Machine-learning estimates, not calculations

Task: estimate the estimated r2SCAN result for the -2 state of Ru substituting Si and migrating via a Si vacancy in 3C-SiC.
Answer: long-range migration barrier 4.03 eV

Q: What does ML-predicted r2SCAN give for the Cr interstitial, q = +3 in YOF [R-3m] (rhombohedral)?
A: The migration energy is 2.25 eV.